Estimated by a model fitted to DFT

{"compound": "polar orthorhombic HfO₂", "space_group": "Pca2₁", "system": "Lu–Si complex (Lu_Hf–Si_O)", "method": "ML-HSE06", "remark": "shallow levels aren't counted", "transition level above valence band (-1/-2) [eV]": 3.63}
{"compound": "alpha-Al₂O₃", "system": "B–F complex (B_Al–Fᵢ)", "method": "ML-HSE06", "remark": "shallow levels aren't counted", "transition level above valence band (-1/-3) [eV]": 7.65}